formula; symmetry; case; method; remark; valence band maximum below the vacuum level [eV]
LiBrO3; Pnma; (011) surface; ML-r2SCAN; -; 7.4
Rb₃Eu(PO₄)₂; P3̄m1; (0001) surface plane; ML-r2SCAN; -; 4.7
KBaLaTe₃S₆O₂; R3̄m; (011̄8) surface plane; ML-r2SCAN; -; 5.0
Sr₂CaS₃; Fddd; (211) surface plane; ML-r2SCAN+rVV10; -; 4.8
K₃Na₃VBrO₅; Cmc2₁; (021) surface plane; ML-r2SCAN; -; 3.5
NaVO₃; P2₁/c; (010) surface plane; ML-r2SCAN; -; 7.2
PbBiOF₃; P4/nmm; (100) surface plane; ML-r2SCAN; -; 6.2
ZrO₂; P2₁/c; (1̄11) surface plane; ML-r2SCAN; -; 6.8
CsCaCl₃; Pm3̄m; (211) surface plane; ML-r2SCAN+rVV10; -; 7.0
KAl2GeAs; Pnma; (101) surface; ML-r2SCAN+rVV10; -; 3.2
C₇H₉NO₆S; P1̄; (101) surface plane; ML-r2SCAN; -; 6.5
Ba₂P₂S₆; P1̄; (100) surface plane; ML-r2SCAN+rVV10; -; 5.7
La₂Pu₄O₁₁; C2/c; (001) surface plane; ML-r2SCAN; -; 4.7
Hf₃N₄; R3̄m; (0001) surface plane; ML-r2SCAN; -; 6.1
ordered Sr₀.₅Ca₂.₅Bi₂; P3̄m1; (0001) surface plane; ML-r2SCAN+rVV10; -; 3.2
BrF₅; I4; (110) surface plane; ML-r2SCAN; -; 9.7
Sr₆N₂S₃; R3̄c; (101̄10) surface plane; ML-r2SCAN; -; 3.0
BeAl₄As₄S; Cm; (010) surface plane; ML-r2SCAN; -; 5.7
Ca₂TmNbO₆; Imm2; (051) surface plane; ML-r2SCAN; 4f levels left out; 5.6
Zn₅MnO₆; C2/m; (131) surface plane; ML-r2SCAN; -; 4.0
Sr₃GaSnAsSe₈; P3; (101̄2) surface plane; ML-r2SCAN+rVV10; -; 5.0
V2Mo2O11; P1; (01-1) surface; ML-r2SCAN; -; 8.3
Se₇O₁₈(AsO₄)₂; P321; (101̄0) surface plane; ML-r2SCAN+U; -; 9.0
EuSnBr₄; C2/m; (010) surface plane; ML-r2SCAN; -; 3.9
Ag₂BeSiSe₄; Pc; (100) surface plane; ML-r2SCAN+rVV10; -; 6.0
Ga₄SnS₇; Pc; (010) surface plane; ML-r2SCAN+D4; -; 6.1
CdGa₄P₄Se; R3m; (112̄0) surface plane; ML-r2SCAN; -; 5.6
Ca₂MnCl₆; P4₂/mnm; (211) surface plane; ML-r2SCAN+U; -; 6.9
B₂O₃NH₃; R3; (123̄8) surface plane; ML-r2SCAN; -; 6.7
Ba₃RaCrO₇; P1̄; (12̄0) surface plane; ML-r2SCAN+U; -; 4.1
GaAs; F-43m; (111) surface; ML-LDA; -; 5.0
InGaSe₃; P6₁; (112̄0) surface plane; ML-r2SCAN+rVV10; -; 6.0